compound & symmetry & theory & highest phonon frequency [cm-1] \\
\hline
SrSn$_{51}$Hg$_{6}$TeP & Cmce & ML-r2SCAN meta-GGA & 216 \\